Surrogate-model predictions

* MgO (Fm-3m), sodium at a magnesium site next to sulfur in place of one oxygen atom: surrogate HSE06 energy lowering upon pairing, Na_Mg(0) + S_O(+3) → Na_Mg–S_O(+3) 2.29 eV
* monoclinic HfO2, complex of one Si atom in place of a host Hf atom and Be substituting for Hf at nearest-neighbour separation: estimated HSE06 binding energy of the -4 complex -0.08 eV
* HfSiO4 (I41/amd), Y on Hf's site next to interstitial Cl: ML-HSE06 binding energy for E_F pinned at mid-gap 0.46 eV
* hexagonal GaN, interstitial H directly beside substitutional P on the Ga site: ML-predicted HSE06 binding energy (Fermi level at mid-gap) -0.6 eV
* wurtzite AlN, 1NN complex of Mn at a site normally held by Al with Zn substituting for Al: ML-estimated HSE06 binding energy associated with Mn_Al(+1) + Zn_Al(-1) → Mn_Al–Zn_Al(0) 0.71 eV
* HfZrO4 (Pc), Cd on the Hf sublattice immediately neighbouring the Se_O substitutional defect, an ordered alloy: surrogate HSE06 binding energy (positive if they attract) (Cd_Hf(0) + Se_O(+4) → Cd_Hf–Se_O(+4)) 3.44 eV
* cubic BN, missing N atom beside Ga on the B site: ML-estimated HSE06 binding energy at E_F = mid-gap 2.04 eV
* cubic InP (F-43m), Ba at a site normally held by In paired with W occupying one In site at nearest-neighbour distance: surrogate HSE06 binding energy associated with Ba_In(-1) + W_In(+1) → Ba_In–W_In(0) 0.55 eV